Properties predicted by machine learning (not simulated directly)

| compound | symmetry | theory | result |
|---|---|---|---|
| Lu2TeS2 | #71 | ML-r²SCAN+rVV10 shifted to the HSE06 gap | refractive index at long wavelengths 2.54 |
| Mg2Ni2CuZn5 | #127 | ML-r2SCAN | density 6.49 g/cm³ |